Approximate values from a learned model

When CuPb2Ti3(PO4)6 [R3m, rhombohedral] is calculated with ML-r2SCAN+U, the largest atomic magnetic moment is 0.90 μB.
When Sn (100) on Ti-terminated 211 MAX-type Ti2SC (0001) is calculated with ML-r2SCAN+rVV10, the equilibrium interfacial distance d0 is 2.36 angstrom.
We ran ML-r2SCAN + spin-orbit coupling on BaLaHfN3 [P21/m] and found that its spin-splitting coefficient αVB is 0.0000 eV Å.
When AlGa4Cu4Au3 [I4/mmm] is calculated with ML-r²SCAN, the imaginary dielectric function ε2(633 nm) is 17.8.